{"compound": "Rb2LiVBr6", "space_group": "C2/m", "method": "ML-r²SCAN+U+rVV10", "hole effective mass [mₑ]": 4.9}
{"compound": "BaInP", "space_group": "#62", "method": "ML-r²SCAN+rVV10", "hole effective mass [mₑ]": 0.35}
{"compound": "InK3O3", "space_group": "#11", "method": "ML-r²SCAN+rVV10", "hole effective mass [mₑ]": 11.4}
{"compound": "BaLaNpO6", "space_group": "#163", "method": "ML-r2SCAN", "hole effective mass [mₑ]": 3.23}
{"compound": "BeGeO4Sr", "space_group": "#173", "method": "ML-r2SCAN", "hole effective mass [mₑ]": 5.2}
{"compound": "GdMnO6S", "space_group": "#163", "method": "ML-r²SCAN+U", "hole effective mass [mₑ]": 4.6}
{"compound": "F6PbPu", "space_group": "#166", "method": "ML-r²SCAN+U+rVV10", "hole effective mass [mₑ]": 3.4}
{"compound": "Ca2Cl8Pd", "space_group": "#12", "method": "ML-r²SCAN+rVV10", "hole effective mass [mₑ]": 3.6}
{"compound": "BiMoO6Sc", "space_group": "#163", "method": "ML-r2SCAN", "hole effective mass [mₑ]": 0.50}
{"compound": "ClO3TeY3", "space_group": "#160", "method": "ML-r2SCAN", "hole effective mass [mₑ]": 0.63}
{"compound": "Cl2GeTe", "space_group": "#1", "method": "ML-r²SCAN+rVV10", "hole effective mass [mₑ]": 1.97}
{"compound": "AgCl6RbTc", "space_group": "#163", "method": "ML-r²SCAN+rVV10", "hole effective mass [mₑ]": 13.6}
{"compound": "MoO6SbSr", "space_group": "#163", "method": "ML-r²SCAN+U", "hole effective mass [mₑ]": 6.4}
{"compound": "La7YNb24O72", "space_group": "P1", "method": "ML-r2SCAN", "hole effective mass [mₑ]": 9.0}
{"compound": "C12K12N4O2S", "space_group": "P-1", "method": "ML-r²SCAN+rVV10", "hole effective mass [mₑ]": 12.4}
{"compound": "AgCl8Li2Th", "space_group": "#2", "method": "ML-r²SCAN+rVV10", "hole effective mass [mₑ]": 4.4}